Please note that all values here are machine-learned estimates of the indicated method's results, not actual calculations or measurements. Some random noise has been added.

The segregation energy (dopant energy at the best interface site minus that inside the semiconductor) for the Bi_Si substitutional defect where HfGe meets Si(110) (remark: an idealized interface), according to surrogate r2SCAN, is -1.3 eV.
With the surrogate r2SCAN functional, the interface segregation energy (lowest-energy interface site minus semiconductor bulk site) for substitutional Al on the Si site at the plane of contact between RhSi and Si(001) (remark: an idealized interface) works out to about -1.6 eV.
Estimated film-substrate work of separation (including relaxation, with the impurity remaining on the surface where it is more stable) for Cr(110) in contact with LaOBr(001) (matlockite structure) across an interface containing Cr at an areal density of 11.6 nm^-2 (remark: not checked against measurements) (surrogate r2SCAN): about 0.44 J/m2.
Method: surrogate r2SCAN; property: segregation energy (dopant energy at the best interface site minus that inside the semiconductor); structure: a substitutional As atom at the plane of contact between PdSi and Si(110) (remark: an idealized interface); value: -0.6 eV.
The surrogate HSE06 attachment energy (one extra neutral interstitial joining a neutral cluster, positive if bound) for one Ta atom in an interstitial position held at the vacancy-centred Mg3V cluster in silicon is 2.3 eV.
Within surrogate HSE06, the neutral-pair binding energy (positive when the pair is more stable than its separate neutral parts) for the first-neighbour pair formed by In substituting for Al and a single Al vacancy in LaAlO3 (R-3c) comes to about -0.28 eV.
With exchange and correlation described by surrogate r2SCAN+rVV10, the relaxed interfacial work of separation for an overlayer of Al3Sc(111) on FeB-type TiSi(001) with Ti at 0.95 monolayer coverage at the buried interface (remark: this method has passed no lab check, and failed one on pairs that react) is about 3.3 J/m2.
In surrogate r2SCAN, the relaxed film-substrate work of separation associated with the interface between K(110) and B-ended CuAl2-type Ta2B(001) containing an amount of C equivalent to 1.43 ML (remark: not checked against measurements) is 0.9 J/m2.
Question: For the Cu(111)/BaO-ended BaZrO3(001) (cubic perovskite structure) boundary decorated with B impurities at 4.7e14 cm⁻² (remark: this method failed a lab check: a work of adhesion's change between two substrates), what is the relaxed work of adhesion in surrogate r2SCAN+rVV10? Answer: 1.59 J/m2.
